Calculated results with some random noise added

Formula & Symmetry & Case & Method & Remark & Result \\
\hline
α-Al2O3 & - & C on Al's site next to Ti on Al's site & approximate HSE06 & C_Al–Ti_Al(0) has rearranged away from the named sites & binding energy of the neutral pair 0.98 eV \\
SiGe, ordered as zinc blende (the real alloy is random) & - & empty Si lattice site as a nearest neighbour of one As atom in place of a host Si atom & approximate HSE06 & As_Si–v_Si(0) can rearrange into a lower defect & fixed-charge binding energy (q = 0) 0.53 eV \\
monoclinic ZrO2 & - & C_O-Ga_Zr complex & approximate HSE06 & the host may rearrange around C_O–Ga_Zr(+5); C_O–Ga_Zr(+5) may not be converged & transition level below conduction band (+5/+3) 3.03 eV \\
zinc-blende ZnTe & - & nearest-neighbor pair of interstitial H and a Zn vacancy & approximate HSE06 & - & distance of the 0/-1 level below the conduction band 2.42 eV \\
bulk 2H-MoS2 & - & hydrogen atom at an interstitial site & approximate HSE06 & - & transition level above valence band (0/-1) 1.07 eV \\
4H-SiC & P63mc & Cl replacing a C atom beside Be in place of one Si atom & approximate HSE06 & - & transition level above valence band (+1/0) 2.51 eV \\
zinc-blende GaP & F-43m & single Te atom replacing P directly beside the Mg_Ga substitutional defect & approximate HSE06 & - & charge-conserving binding energy for Mg_Ga(-1) + Te_P(+1) → Mg_Ga–Te_P(0) 0.9 eV \\
polar orthorhombic HfO2 & - & Ti in place of one Hf atom next to Y on the Hf site & approximate HSE06 & - & (-1/-2) level measured from the valence band maximum 4.02 eV \\
LiTaO3 & - & F_int, q = -1, rhombohedral & approximate r2SCAN & - & long-range migration barrier (in all three dimensions) 0.72 eV \\
rhombohedral LaAlO3 & R-3c & first-neighbour pair formed by the La monovacancy and Si occupying one Al site & approximate HSE06 & - & binding energy (attraction positive) for Si_Al(+1) + v_La(-2) → Si_Al–v_La(-1) 0.36 eV \\
orthorhombic Si2N2O & - & vacant O site beside an O vacancy & approximate HSE06 & - & ε(-1/-2) referenced to the valence band edge 5.45 eV \\
GaAs & - & N_As with a neighbouring V_As in the -1 charge state, zinc-blende & approximate r2SCAN & The lowest form's or the saddle's largest moves, in the smaller cell and then in HSE06, add up to over 0.8 Å, so HSE06's value is less sure & kinetic barrier to long-range diffusion (in all three dimensions) 1.63 eV \\
silicon & - & Ga_Si-Cr_i pair & approximate HSE06 & - & binding energy (positive if they attract) (Ga_Si(-1) + Cr_i(+1) → Ga_Si–Cr_i(0)) 0.38 eV \\
cubic BN & - & 1NN complex of one C atom in place of a host B atom with a single H interstitial & approximate HSE06 & - & binding energy associated with C_B(-1) + H_i(-1) → C_B–H_i(-2) 2.23 eV \\
wurtzite AlN & - & nearest-neighbour pair of the Si_Al substitutional defect and the Li-on-Al substitution & approximate HSE06 & - & binding energy of the complex formed via Li_Al(-2) + Si_Al(+1) → Li_Al–Si_Al(-1) 1.33 eV \\
wurtzite ZnO & - & vacant O site with substitutional Ga on the Zn site as its nearest neighbour & approximate HSE06 & - & charge-conserving binding energy for Ga_Zn(+1) + v_O(0) → Ga_Zn–v_O(+1) -0.68 eV \\